At the ML-r2SCAN with HSE06's shift level, amorphous Ti45Pb40Bi15 oxide (remark: a learned potential made the glass; this method failed a lab check) shows an estimated optical band gap (Tauc) of 3.43 eV.
At the ML-r2SCAN+rVV10 with HSE06 band edges level, a TaSe₂ contact to 1L MoSe₂ (remark: this method failed a lab check) shows a Schottky barrier Φn of 1.58 eV.
According to ML-r²SCAN, Na2LiY3O6 (P63/mmc) (temperature: 300) has an isotropic average of the lattice thermal conductivity tensor at room temperature without isotopic disorder (phonon Boltzmann equation, r2SCAN meta-GGA) of 3.4 W/m-K.
According to ML-r2SCAN+U, Mg₃Ti₂Te₃O₁₆ (Pm) has a G of 72 GPa.
At the ML-r²SCAN level, the Ni host with Ti solute at T = 600 K shows a free energy change per solute atom on segregation from the bulk to grain boundaries of -0.40 eV.
At the ML-r²SCAN level, a neutral V_Al center in LuAuAl (Pnma) (Al-rich conditions) shows an energy of formation of 1.94 eV.
According to an ML model of a learned potential, amorphous Sb21Ge4S75 has a mass density of 3.21 g/cm³.
At the ML-HSE level, Zr₃SnO₈ (I4̄2m) shows an E_f of -3.07 eV atom⁻¹.
According to ML-r²SCAN, Sr3Y2Ta2O11 (P-1) has a G of 80 GPa.
According to ML-HSE06 + spin-orbit coupling, the InP–AlGaSb (Al content 37.5%) heterointerface, (001) orientation, at the in-plane lattice constant of Al₀.₃₁₂₅Ga₀.₆₈₇₅Sb (remark: this method failed a lab check) has a ΔEv (InP relative to Al₀.₃₇₅Ga₀.₆₂₅Sb) of -0.64 eV.
At the ML-r2SCAN+U+rVV10 on a learned potential's paths level, V_O migration in CaO₂ (calcium dioxide) (P3̄m1) (ion charge: -2, path: the easiest) shows a migration energy of 1.05 eV.
At the ML-r²SCAN level, Ti₃BBi (Cmcm) shows an estimated energy gap of 0.00 eV.